Estimated by a model fitted to DFT

| formula | symmetry | case | method | result |
|---|---|---|---|---|
| cubic Y2O3 | Ia-3 | Al on Y's site next to B on Y's site | ML-HSE06 | neutral complex dissociation energy 0.58 eV |
| baddeleyite (ZrO2) | - | complex of a silicon atom occupying a zirconium site and tungsten at a zirconium site | estimated HSE06 | binding energy associated with Si_Zr(-1) + W_Zr(-1) → Si_Zr–W_Zr(-2) 0.1 eV |